Estimated by a model fitted to DFT

formula & space group & system & method & migration barrier [eV] \\
\hline
4H-SiC & - & Ti interstitial migration, 1+ charge state & estimated DFT (r2SCAN) & 2.81 \\
monoclinic ZrO$_{2}$ & - & B interstitial migration, 1+ charge state & estimated DFT (r2SCAN) & 1.23 \\
GaSb & F-43m & Mo migration by the interstitial mechanism, zinc-blende, charge +2 & estimated DFT (r2SCAN) & 1.12 \\
AlAs & F-43m & Nb migration by the vacancy mechanism, zinc-blende, on Al's site, paired with a vacancy of Al, charge -1 & ML-estimated hybrid DFT (HSE06) & 2.02 \\
hexagonal La$_{2}$O$_{3}$ & - & O-vacancy-assisted migration of O-site As, 1- charge state & estimated DFT (r2SCAN) & 2.85 \\
orthorhombic Si$_{2}$N$_{2}$O & - & S interstitial migration, 2+ charge state & surrogate hybrid DFT (HSE06) & 1.01 \\
Si & - & Si-vacancy-assisted migration of Si-site W, neutral charge state & estimated hybrid DFT (HSE06) & 2.31 \\
bixbyite Sc$_{2}$O$_{3}$ & - & W interstitial migration, 2+ charge state & estimated DFT (r2SCAN) & 2.31 \\
ZnO & - & Se interstitial migration, 1+ charge state & ML-estimated DFT (r2SCAN) & 0.7 \\
C & Fd-3m & Si migration by the interstitial mechanism, diamond-cubic, charge +2 & estimated hybrid DFT (HSE06) & 2.74 \\
monoclinic HfO$_{2}$ & - & O-vacancy-assisted migration of O-site Te, 2+ charge state & ML-predicted DFT (r2SCAN) & 2.96 \\
garnet Y$_{3}$Al$_{5}$O$_{12}$ & - & Sn interstitial migration, 2+ charge state & surrogate DFT (r2SCAN) & 1.13 \\
Y2O3 & Ia-3 & Se migration by the interstitial mechanism, bixbyite, charge -2 & ML-DFT (r2SCAN) & 1.56 \\
fluorite-type CaF$_{2}$ & - & Co interstitial migration, neutral charge state & ML-estimated DFT (r2SCAN) & 1.15 \\
tetragonal SnO & - & Cr interstitial migration, 2+ charge state & ML-DFT (r2SCAN) & 0.69 \\
GaN & P63mc & S migration by the interstitial mechanism, wurtzite, charge -2 & ML-predicted DFT (r2SCAN) & 1.24 \\
ZnSe & - & Zn-vacancy-assisted migration of Zn-site W, 3- charge state & ML-estimated hybrid DFT (HSE06) & 1.74 \\
rutile SnO$_{2}$ & - & W interstitial migration, 4+ charge state & ML-DFT (r2SCAN) & 1.48 \\
AlN & P63mc & Pd migration by the interstitial mechanism, wurtzite, charge +1 & ML-estimated DFT (r2SCAN) & 0.97 \\
ordered crystalline InGaZnO$_{4}$ & - & Lu interstitial migration, 3+ charge state & ML-estimated hybrid DFT (HSE06) & 1.51 \\
bixbyite In$_{2}$O$_{3}$ & - & W interstitial migration, 6+ charge state & surrogate DFT (r2SCAN) & 1.99 \\